Surrogate-model predictions for possibly hypothetical materials

ML-r²SCAN run on crystalline Nb3MoC4 on amorphous HfSiO4 with 4.5 O/nm² between them (remark: a learned potential made the glass) finished: unrelaxed Wad = 1.60 J m-2
ML-r²SCAN run on a-HfO2 with an Al3Cu metal gate (remark: a learned potential made the glass) finished: unrelaxed Wad = 1.97 J m-2
ML-r²SCAN run on a-ZrO2 with a crystalline Mo3Sc metal gate, with 4.5 O/nm² at the interface (remark: a learned potential made the glass) finished: unrelaxed Wad = 3.84 J m-2
ML-r²SCAN run on a-HfSiO4 with a TcN metal gate (remark: a learned potential made the glass) finished: unrelaxed Wad = 1.32 J m-2
ML-r²SCAN run on a-HfO2 with an AlTi metal gate, with 7 O/nm² at the interface (remark: a learned potential made the glass) finished: unrelaxed Wad = 3.20 J m-2
ML-r²SCAN run on a-HfO2 with a crystalline Ni3W metal gate (remark: a learned potential made the glass) finished: unrelaxed Wad = 2.40 J m-2
ML-r²SCAN run on a-ZrO2 with a largely disordered Tl3Hf metal gate, with 2 O/nm² at the interface (remark: a learned potential made the glass) finished: unrelaxed Wad = 2.66 J m-2
ML-r²SCAN run on AlSb on amorphous SiO2 (remark: a learned potential made the glass) finished: unrelaxed Wad = 0.77 J m-2